Estimated by a model fitted to DFT

crystal & functional & remark & result \\
\hline
La(111) on KCl(110) (rock salt structure) & surrogate r²SCAN+rVV10 & this method failed a lab check: a work of adhesion's change between two substrates & ideal work of separation (W$_{sep}$) 0.66 J/m^2 \\
hexagonal ZrB$_2$ (0001) covered by rhombohedral B$_{13}$C$_2$ (0001) & surrogate r²SCAN+rVV10 & - & separation work 5.46 J/m^2 \\
Fm-3m SrSe(100) on Pm-3m KMgF3(100) & surrogate r²SCAN+rVV10 & - & separation work 0.47 J/m^2 \\
Pnma HfSi(110) on Pm-3m TiRu(110) & surrogate r²SCAN+rVV10 & - & separation work 3.68 J/m^2 \\
mullite-type Bi$_2$Al$_4$O$_9$ (010) covered by hexagonal Si$_3$N$_4$ (10$\bar{1}$0) & surrogate r²SCAN+rVV10 & - & separation work 2.56 J/m^2 \\
rhombohedral RbPrSe$_2$ (0001) covered by tetragonal TiAl (101) & surrogate r²SCAN+rVV10 & this method failed a lab check: work of separation & separation work 0.4 J/m^2 \\
t-ZrO$_2$ (100) covered by tetragonal CuAlS$_2$ (110) & surrogate r²SCAN+rVV10 & - & separation work 1.74 J/m^2 \\
Pt (001) coating on anatase-structured TiO$_2$ (101) & surrogate r²SCAN+rVV10 & this method failed a lab check: a work of adhesion's change between two substrates & ideal work of separation (W$_{sep}$) 0.92 J/m^2 \\
tetragonal CuAu (101) covered by orthorhombic NbB (111) & surrogate r²SCAN+rVV10 & - & separation work 3.18 J/m^2 \\
trigonal MgBr$_2$ (0001) covered by bct In (101) & surrogate r²SCAN+rVV10 & this method failed a lab check: work of separation & separation work 0.22 J/m^2 \\
Sn (100) coating on ZnTiO$_3$ (10$\bar{1}$4) & surrogate r²SCAN+rVV10 & this method failed a lab check: a work of adhesion's change between two substrates & ideal work of separation (W$_{sep}$) 0.53 J/m^2 \\
P6/mmm ZrB2(0001) on Pnma LaCrO3(100) & surrogate r²SCAN+rVV10 & this method failed a lab check: work of separation & separation work 3.46 J/m^2 \\